an ML model of the study of adsorption in HSE06 (starting from r2SCAN's structures) gives the (103) surface of MgPt2Au in P4/mmm an energy of adsorption of CO from the Heyd–Scuseria–Ernzerhof (HSE06) functional of -1.87 eV.
an ML model of the study of adsorption in HSE06+D4 (starting from r2SCAN's structures) predicts that the (110) surface of Sc3GaN4 in Pm-3m has an adsorption energy of fluorine from HSE06 with the D4 dispersion correction of -0.84 eV.
an ML model of the study of adsorption in HSE06 (starting from r2SCAN's structures) gives the (210) surface of Ca3NiSi2 in Pnma an energy of adsorption of OH from the Heyd–Scuseria–Ernzerhof (HSE06) functional of -1.90 eV.
ML-RPBE gives the (010) surface of Ba6IrAl in C2/m a DFT (RPBE) adsorption energy for N* of -0.96 eV.
an ML model of the study of adsorption in HSE06 (starting from r2SCAN+rVV10's structures) gives the (001) surface of ReBr3 in Pmmn an energy of adsorption of CO from the Heyd–Scuseria–Ernzerhof (HSE06) functional of -0.06 eV.
ML-RPBE predicts that the (100) surface of TcVAs3 in C2/m has a RPBE adsorption energy of CH3 of 0.88 eV.
ML-RPBE gives the (110) surface of NaSbSeS2 in Immm a RPBE adsorption energy of CH3 of 1.09 eV.
ML-RPBE predicts that the (10-12) surface of Nb2LaC in P63/mmc has a DFT (RPBE) adsorption energy for H* of -0.94 eV.
ML-DFT-r2SCAN gives the (211) surface of TiWCo6 in P4/mmm an energy of hydrogen adsorption with the regularized-restored SCAN (r²SCAN) functional of -0.91 eV.
ML-RPBE gives the (010) surface of Ca4Ir7Sb6 in Pmma a DFT (RPBE) adsorption energy for H* of -0.78 eV.
ML-RPBE gives the (0001) surface of MnAl2 in P-3m1 a DFT (RPBE) adsorption energy for H* of -0.08 eV.
ML-RPBE gives the (11-1) surface of SrCo2Sb3Cl3O9 in C2/m a RPBE adsorption energy of OH of 0.69 eV.
ML-RPBE gives the (0001) surface of MnPt4Zn3 in R-3m a DFT (RPBE) adsorption energy for H* of -0.19 eV.
ML-RPBE gives the (110) surface of Zr4Cr in I4/m a DFT (RPBE) adsorption energy for H* of -0.87 eV.
ML-RPBE predicts that the (102) surface of GaNiAg2 in P4/mmm has a DFT (RPBE) adsorption energy for N* of 1.01 eV.
ML-DFT-r2SCAN gives the (010) surface of ScSn3S6 in Pm an energy of hydrogen adsorption with the regularized-restored SCAN (r²SCAN) functional of -0.26 eV.
an ML model of the study of adsorption in HSE06+D4 (starting from r2SCAN+rVV10's structures) gives the (001) surface of Th2Mg4Ta7Ti2N17 in P-4m2 a CO adsorption energy (HSE06+D4) of -1.28 eV.
an ML model of the study of adsorption in HSE06 (starting from r2SCAN's structures) gives the (001) surface of C12H6O3 in C2/c an adsorption energy E_ads of H at the HSE06 level of 0.42 eV.
ML-RPBE gives the (2-1-12) surface of FeTi3S6 in P-31c a DFT (RPBE) adsorption energy for H* of 0.12 eV.
an ML model of the study of adsorption in HSE06 (starting from r2SCAN's structures) gives the (010) surface of CuFeIO6 in Pc an adsorption energy E_ads of N at the HSE06 level of 2.30 eV.
ML-DFT-r2SCAN predicts that the (001) surface of BaLaMg2Sn2 in P-42m has an energy of hydrogen adsorption with the regularized-restored SCAN (r²SCAN) functional of -0.25 eV.
ML-RPBE gives the (3-2-12) surface of Ba6AgAu2N in R3 a DFT (RPBE) adsorption energy for N* of -0.15 eV.
an ML model of the study of adsorption in HSE06 (starting from r2SCAN's structures) predicts that the (0001) surface of Sc3Ti2Mo6In4C6 in P-3c1 has an adsorption energy E_ads of O at the HSE06 level of 0.82 eV.
ML-RPBE gives the (10-12) surface of Sr5Bi3O12 in P3m1 a DFT (RPBE) adsorption energy for Cl* of -0.55 eV.
an ML model of the study of adsorption in HSE06 (starting from r2SCAN's structures) gives the (001) surface of Pd2GeAs3 in P-4m2 an adsorption energy E_ads of H at the HSE06 level of -0.10 eV.
an ML model of the study of adsorption in HSE06 (starting from r2SCAN+rVV10's structures) gives the (0001) surface of Po2SeS3 in P3m1 an adsorption energy E_ads of H at the HSE06 level of 0.63 eV.
an ML model of the study of adsorption in HSE06+D4 (starting from r2SCAN's structures) gives the (012) surface of Ga6Cu2GeO6 in P-1 an adsorption energy of sulfur from HSE06 with the D4 dispersion correction of -0.72 eV.
ML-RPBE gives the (021) surface of Sc5Cu2Bi in Cmm2 a DFT (RPBE) adsorption energy for C* of 0.79 eV.
an ML model of the study of adsorption in HSE06 (starting from r2SCAN's structures) gives the (13-1) surface of Ag3Ga2ZrO6 in C2/m an adsorption energy E_ads of H at the HSE06 level of -0.53 eV.
ML-RPBE predicts that the (010) surface of TaCr in Cmmm has a DFT (RPBE) adsorption energy for S* of -3.03 eV.
ML-RPBE gives the (010) surface of Sn2SiO6 in Pnnm a DFT (RPBE) adsorption energy for S* of 0.83 eV.
ML-DFT-r2SCAN predicts that the (001) surface of TaNi5Cu2 in I4/mmm has a r2SCAN-calculated adsorption energy E_ads for CO of -1.82 eV.